Surrogate-model predictions

estimated r2SCAN+rVV10 run on cubic ScF₃ (110) on top of orthorhombic LaCrO₃ (001) finished: interface separation energy = 2.3 J m⁻²
estimated r2SCAN+rVV10 run on Fm-3m NbC(100) on Fd-3m LiZn(111) finished: interface separation energy = 1.4 J m⁻²
estimated r2SCAN+rVV10 run on cubic CuAu₃ (111) on top of trigonal SnSe₂ (0001) (remark: this method failed a lab check: work of separation) finished: interface separation energy = 0.9 J m⁻²
estimated r2SCAN+rVV10 run on Ti (0001) on tugarinovite-type WO₂ (111) (remark: this method has passed no lab check, and failed one on pairs that react) finished: work of interfacial separation per unit area = 4.1 J m⁻²
estimated r2SCAN+rVV10 run on CuZn(110) on MgB2(10−11) (aluminium diboride structure) (remark: this method has passed no lab check, and failed one on pairs that react) finished: work of interfacial separation per unit area = 2.4 J m⁻²
estimated r2SCAN+rVV10 run on tetragonal NiF₂ (110) on top of TiO₂ (110) (P4₂/mnm) finished: interface separation energy = 1.9 J m⁻²
estimated r2SCAN+rVV10 run on tetragonal TiAl (110) on top of orthorhombic AgCu₂PS₄ (010) (remark: this method failed a lab check: work of separation) finished: interface separation energy = 2.1 J m⁻²
estimated r2SCAN+rVV10 run on rhombohedral MoB₂ (101̄1) on top of monoclinic MgV₂O₆ (101̄) (remark: this method failed a lab check: work of separation) finished: interface separation energy = 2 J m⁻²
estimated r2SCAN+rVV10 run on Fm-3m Pb(111) on R-3m Pt3Te4(0001) finished: interface separation energy = 0.7 J m⁻²
estimated r2SCAN+rVV10 run on monoclinic HfO₂ (101̄) on top of orthorhombic BaBr₂ (100) finished: interface separation energy = 0.8 J m⁻²
estimated r2SCAN+rVV10 run on Pmn21 Cu2MgSiS4(010) on P3121 GeO2(10-10) finished: interface separation energy = 0.9 J m⁻²
estimated r2SCAN+rVV10 run on hexagonal ThNi₂ (101̄1) on top of hexagonal TaS₂ (0001) finished: interface separation energy = 2.2 J m⁻²
estimated r2SCAN+rVV10 run on Au (001) on delafossite-type PtCoO₂ (112̄0) (remark: this method has passed no lab check, and failed one on pairs that react) finished: work of interfacial separation per unit area = 1.9 J m⁻²
estimated r2SCAN+rVV10 run on cubic PbS (110) on top of orthorhombic ScAlN₂ (010) [wurtzite (10-10)] finished: interface separation energy = 1.4 J m⁻²
estimated r2SCAN+rVV10 run on tetragonal Ti₂N (110) on top of orthorhombic FeP₂ (001) (remark: this method failed a lab check: work of separation) finished: interface separation energy = 4.8 J m⁻²
estimated r2SCAN+rVV10 run on P4/mmm CuAu(101) on Pm-3m Ti3AlC(100) finished: interface separation energy = 3 J m⁻²
estimated r2SCAN+rVV10 run on Ibam Ti6Ge5(011) on Pnma BaCu2S2(001) (remark: this method failed a lab check: work of separation) finished: interface separation energy = 2.7 J m⁻²
estimated r2SCAN+rVV10 run on Pnma YAlO3(110) on F-43m BN(111)A finished: interface separation energy = 2.7 J m⁻²
estimated r2SCAN+rVV10 run on hexagonal Ru (101̄0) on top of tetragonal CuAu (101) finished: interface separation energy = 3.7 J m⁻²
estimated r2SCAN+rVV10 run on Sr (001) on wolframite-type InTaO₄ (1̄11) (remark: this method failed a lab check: a work of adhesion's change between two substrates) finished: work of interfacial separation per unit area = 2.4 J m⁻²
estimated r2SCAN+rVV10 run on F-43m BeS(110) on I4/mcm SrS2(112) finished: interface separation energy = 0.6 J m⁻²
estimated r2SCAN+rVV10 run on I-42d CdSnAs2(110) on P21/c NdSe2(100) finished: interface separation energy = 0.5 J m⁻²
estimated r2SCAN+rVV10 run on cubic TaC (100) on top of tetragonal CaMoO₄ (001) (remark: this method failed a lab check: work of separation) finished: interface separation energy = 1.4 J m⁻²
estimated r2SCAN+rVV10 run on rhombohedral RbTmO₂ (0001) on top of cubic MgAl₂O₄ (111) finished: interface separation energy = 1.2 J m⁻²
estimated r2SCAN+rVV10 run on cubic NdHg (111) on top of cubic Na₂S (111) (remark: this method failed a lab check: work of separation) finished: interface separation energy = 0.7 J m⁻²
estimated r2SCAN+rVV10 run on tetragonal Hf₂Si (001) on top of cubic CdTe (100) (remark: this method failed a lab check: work of separation) finished: interface separation energy = 2.4 J m⁻²
estimated r2SCAN+rVV10 run on Fm-3m Pt(100) on Pm-3m YB6(110) finished: interface separation energy = 4.3 J m⁻²
estimated r2SCAN+rVV10 run on Fd-3m Si(111) on C2/m Ga2O3(100) finished: interface separation energy = 1.1 J m⁻²
estimated r2SCAN+rVV10 run on cubic Pt (111) on top of cubic SrHg (100) finished: interface separation energy = 3.2 J m⁻²
estimated r2SCAN+rVV10 run on R-3m Ba3P2O8(0001) on R-3m Bi2Te3(0001) finished: interface separation energy = 0.2 J m⁻²
estimated r2SCAN+rVV10 run on CuZn(110) on LiYF4(101) (scheelite structure) (remark: this method failed a lab check: a work of adhesion's change between two substrates) finished: work of interfacial separation per unit area = 0.4 J m⁻²
estimated r2SCAN+rVV10 run on rhombohedral PdCoO₂ (0001) on top of cubic Ca₃SnO (110) (remark: this method failed a lab check: work of separation) finished: interface separation energy = 3.7 J m⁻²